{"compound": "SrTiO3(100) on a Ba4As2O(101) substrate", "method": "ML-r2SCAN+rVV10 with HSE06 band edges", "valence offset (film less substrate) [eV]": -2.9}
{"compound": "ZnTe(110) on a PdSe2(001) substrate", "method": "ML-r2SCAN+rVV10 with HSE06 band edges", "valence offset (film less substrate) [eV]": -0.2}
{"compound": "IrP3(110) on a HgSiN2(010) (Pna21) substrate", "method": "ML-r2SCAN+rVV10 with HSE06 band edges", "valence offset (film less substrate) [eV]": 1.9}
{"compound": "AlGaAs2(112) [zincblende (110)] on a UO3(100) substrate", "method": "ML-r2SCAN+rVV10 with HSE06 band edges", "valence offset (film less substrate) [eV]": 1.8}